Predictions of a model fitted to DFT for known or invented materials (not simulated directly)

Task: estimate the ML-r2SCAN+rVV10 result for amorphous Si<sub>0.62</sub>Al<sub>0.28</sub>P<sub>0.1</sub>O<sub>1.91</sub> (remark: a learned potential made the glass).
Answer: mass density 2.34 g cm⁻³

Q: What does ML-r2SCAN+rVV10 give for amorphous Ta<sub>0.97</sub>Al<sub>0.03</sub>O<sub>2.47</sub> (remark: a learned potential made the glass)?
A: The mass density is 7.37 g cm⁻³.

Task: estimate the ML-r2SCAN+rVV10 result for amorphous In<sub>0.66</sub>Nb<sub>0.2</sub>Zn<sub>0.14</sub>O<sub>1.63</sub> (remark: a learned potential made the glass).
Answer: mass density 6.32 g cm⁻³

Task: estimate the ML-r2SCAN+rVV10 result for amorphous Ta76Al17B7 oxide (remark: a learned potential made the glass).
Answer: mass density 6.66 g cm⁻³